Surrogate-model predictions

Calculations on diffusion of C-site vanadium via C vacancies in 4H-SiC in P6_3mc, No. 186 (q = -2) with surrogate HSE06 yield a migration barrier of 3.99 eV.
With ML-predicted HSE06, we obtain for one Cu atom in an interstitial position immediately neighbouring a vacancy on the O sublattice in α-quartz SiO2 in P3221 (remark: shallow levels aren't counted) a ε(+4/+3) referenced to the valence band edge of 0.42 eV.